Machine-learning estimates, not calculations

{"formula": "zircon-type ZrSiO₄", "case": "Ge–H defect pair (Ge_{Si}–Hᵢ)", "xc": "estimated HSE06", "binding energy of the complex for Fermi level at the valence band maximum (isolated defects minus complex) [eV]": 0.02}
{"formula": "rock-salt TiC", "case": "diffusion of Ti-site Lu via Ti vacancies", "xc": "ML-predicted r2SCAN", "migration barrier [eV]": 5.15}
{"formula": "wurtzite ZnO", "sg": "P63mc", "case": "Al on Zn's site next to Mn on Zn's site", "xc": "estimated HSE06", "binding energy of the complex for Al_{Zn}• + Mn_{Zn}× ⇌ (Al_{Zn}-Mn_{Zn})• (isolated defects minus complex) [eV]": 0.08}
{"formula": "4H-SiC", "case": "Au–P defect pair (Au_{Si}–P_{Si})", "xc": "ML-predicted HSE06", "binding energy of the complex for Au_{Si}× + P_{Si}• ⇌ (Au_{Si}-P_{Si})• (isolated defects minus complex) [eV]": 0.23}
{"formula": "diamond-cubic C", "case": "interstitial As (Asᵢ) diffusion, q = +3", "xc": "ML-r2SCAN", "migration barrier [eV]": 3.26}
{"formula": "m-HfO₂", "case": "As–La defect pair (As_{O}–La_{Hf})", "xc": "estimated HSE06", "binding energy of the complex for neutral pair from neutral constituents (isolated defects minus complex) [eV]": 2.5}
{"formula": "wurtzite AlN", "sg": "P6₃mc", "case": "Be–Fe defect pair (Be_{Al}–Fe_{Al})", "xc": "surrogate HSE06", "binding energy of the complex for Be_{Al}× + Fe_{Al}• ⇌ (Be_{Al}-Fe_{Al})• (isolated defects minus complex) [eV]": 0.14}
{"formula": "Ga1 In1 O4 Zn1", "sg": "P2/m", "case": "Ca–Mg defect pair (Ca_{Ga}–Mg_{Ga}), ordered alloy", "xc": "surrogate HSE06", "remark": "shallow levels aren't counted", "E_CBM - E(0/-1) [eV]": 2.34}
{"formula": "CuAu-I ordered InGaAs2", "sg": "P-4m2", "case": "interstitial F next to interstitial O, an ordered alloy", "xc": "ML-estimated HSE06", "remark": "shallow levels aren't counted", "E(+1/-1) - E_VBM [eV]": 0.1}
{"formula": "corundum Al₂O₃", "case": "diffusion of O-site P via O vacancies, q = +1", "xc": "estimated r2SCAN", "migration barrier [eV]": 2.7}
{"formula": "β-Ga₂O₃", "case": "Ag–F defect pair (Ag_{Ga}–F_{O})", "xc": "ML-HSE06", "binding energy of the complex for Ag_{Ga}× + F_{O}• ⇌ (Ag_{Ga}-F_{O})• (isolated defects minus complex) [eV]": 0.63}
{"formula": "BN", "sg": "F-43m", "case": "Cu on B's site next to Mo on B's site", "xc": "ML-estimated HSE06", "binding energy of the complex for neutral pair from neutral constituents (isolated defects minus complex) [eV]": 4.94}
{"formula": "bromellite (BeO)", "case": "Cl–Zr defect pair (Cl_{O}–Zr_{Be})", "xc": "surrogate HSE06", "binding energy of the complex for Cl_{O}• + Zr_{Be}× ⇌ (Cl_{O}-Zr_{Be})• (isolated defects minus complex) [eV]": 0.99}
{"formula": "zinc-blende SiGe", "sg": "F-43m", "case": "Ga on Si's site next to interstitial N, an ordered alloy", "xc": "estimated HSE06", "remark": "shallow levels aren't counted", "E_CBM - E(-1/-2) [eV]": 0.09}
{"formula": "zinc-blende GaAs", "sg": "F-43m", "case": "As–Sr defect pair (As_{Ga}–Sr_{Ga})", "xc": "ML-estimated HSE06", "remark": "shallow levels aren't counted", "E(+1/0) - E_VBM [eV]": 0.82}
{"formula": "monoclinic ZrO2", "sg": "P21/c", "case": "Sr on Zr's site next to interstitial Cu", "xc": "estimated HSE06", "remark": "shallow levels aren't counted", "E(-1/-3) - E_VBM [eV]": 4.89}
{"formula": "α-quartz SiO₂", "case": "F–O defect pair (Fᵢ–Oᵢ)", "xc": "surrogate HSE06", "binding energy of the complex for Fermi level at the valence band maximum (isolated defects minus complex) [eV]": 0.52}
{"formula": "garnet Y₃Al₅O₁₂", "case": "interstitial Hf (Hfᵢ) diffusion, q = +4", "xc": "ML-estimated r2SCAN", "migration barrier [eV]": 1.62}
{"formula": "diamond cubic Si", "sg": "Fd-3m", "case": "Fe–Pt defect pair (Fe_{Si}–Pt_{Si})", "xc": "surrogate HSE06", "remark": "shallow levels aren't counted", "E(+2/+1) - E_VBM [eV]": 0.05}
{"formula": "diamond-cubic Ge", "sg": "Fd-3m", "case": "Hf–Sb defect pair (Hf_{Ge}–Sb_{Ge})", "xc": "ML-HSE06", "binding energy of the complex for neutral pair from neutral constituents (isolated defects minus complex) [eV]": 0.13}
{"formula": "cubic ZnSe", "case": "F–Ga defect pair (F_{Se}–Ga_{Zn})", "xc": "estimated HSE06", "remark": "shallow levels aren't counted", "E(+2/0) - E_VBM [eV]": 1.61}
{"formula": "YF3", "sg": "Pnma", "case": "Co migration by the interstitial mechanism, orthorhombic, charge 0", "xc": "ML-predicted r2SCAN", "migration barrier [eV]": 0.78}
{"formula": "A-La₂O₃", "case": "Sr–F defect pair (Sr_{La}–Fᵢ)", "xc": "ML-estimated HSE06", "remark": "shallow levels aren't counted", "acceptor ionization energy (0/-1) [eV]": 1.06}
{"formula": "zinc-blende ZnS", "case": "diffusion of Zn-site Sc via Zn vacancies, q = -1", "xc": "ML-predicted r2SCAN", "migration barrier [eV]": 1.43}